Calculated results with some random noise added

bixbyite Y₂O₃, Hf(Y)-V(O) associate by approximate HSE06 hybrid DFT → binding energy (positive if they attract) (between neutral defects) 0.69 eV
monoclinic HfO2 (P21/c), La on Hf's site next to interstitial F by approximate HSE06 hybrid DFT (remark: the host may rearrange around La_Hf–F_i(0); the host may rearrange around F_i(0); F_i can rearrange into a lower defect) → binding energy (positive if they attract) (La_Hf(0) + F_i(0) → La_Hf–F_i(0)) 2.08 eV
β-Ga2O3 (C2/m), Ca on Ga's site next to interstitial H by approximate HSE06 hybrid DFT → binding energy (positive if they attract) (between neutral defects) 4.12 eV
wurtzite GaN (P63mc), C on Ga's site next to F on N's site by approximate HSE06 hybrid DFT → binding energy (positive if they attract) (Fermi level at the valence band's top) 1.02 eV
cubic GaAs, Si(As)-V(Ga) associate by approximate HSE06 hybrid DFT (remark: Si_As–v_Ga can rearrange into a lower defect) → transition level above valence band (-2/-3) 1.14 eV
diamond cubic Si (Fd3̄m), In(Si)-Zn(Si) associate by approximate HSE06 hybrid DFT → binding energy (positive if they attract) (between neutral defects) 1.42 eV
hexagonal BN, B(N)-Si(B) associate by approximate HSE06 hybrid DFT → binding energy (positive if they attract) (B_N(-1) + Si_B(0) → B_N–Si_B(-1)) 2.21 eV
2H-MoS₂, P(S)-V(Mo) associate by approximate HSE06 hybrid DFT (remark: P_S–v_Mo(0) can rearrange into a lower defect; P_S–v_Mo can rearrange into a lower defect) → binding energy (positive if they attract) (Fermi level at the valence band's top) 1.68 eV
wurtzite AlN (P6₃mc), C(N)-Zn(Al) associate by approximate HSE06 hybrid DFT → binding energy (positive if they attract) (C_N(0) + Zn_Al(0) → C_N–Zn_Al(0)) 0.87 eV
alpha-quartz SiO₂ (P3₂21), Zr(Si)-Oᵢ associate by approximate HSE06 hybrid DFT → binding energy (positive if they attract) (Fermi level at mid-gap) 0.47 eV
β-SiC, B(C)-O(C) associate by approximate HSE06 hybrid DFT → binding energy (positive if they attract) (between neutral defects) 1.74 eV
sinoite (Si₂N₂O), F(O)-V(N) associate by approximate HSE06 hybrid DFT (remark: F_O–v_N can rearrange into a lower defect; v_N can rearrange into a lower defect) → binding energy (positive if they attract) (F_O(-1) + v_N(-1) → F_O–v_N(-2)) 0.26 eV